Machine-learning estimates, not calculations

the IrSi (011) [Pnma]/Na (110) [Im-3m] interface was studied in estimated r2SCAN+rVV10, where its work of separation W_sep equals 1.61 J m⁻².
the CuAlO2 (01-12) [R-3m]/C (100) [Fd-3m] interface was studied in estimated r2SCAN+rVV10, where its work of separation W_sep equals 2.58 J m⁻².
the NbB (010) [Cmcm]/ZnCl2 (110) [Pna21] interface was studied in estimated r2SCAN+rVV10 (remark: this method failed a lab check: work of separation), where its work of separation W_sep equals 1.57 J m⁻².
Within estimated r2SCAN+rVV10, the Al (110) [Fm-3m]/LaCuOSe (100) [P4/nmm] interface (remark: this method failed a lab check: work of separation) is found to have a work of separation W_sep of 1.47 J m⁻².
Within estimated r2SCAN+rVV10, the MgAg (100) [Pm-3m]/MnF2 (100) [P42/mnm] interface (remark: this method failed a lab check: work of separation) is found to have a work of separation W_sep of 1.47 J m⁻².
Immm Nb3B4(001) on Pm-3m PrMg(110) was studied in estimated r2SCAN+rVV10, where its work of separation W_sep equals 3.02 J m⁻².
Within estimated r2SCAN+rVV10, the NbO (110) [Pm-3m]/Sn (100) [I41/amd] interface is found to have a work of separation W_sep of 1.38 J m⁻².
Within estimated r2SCAN+rVV10, the NiMnSb (110) [F-43m]/ZnAl2O4 (110) [Fd-3m] interface (remark: this method failed a lab check: work of separation) is found to have a work of separation W_sep of 1.77 J m⁻².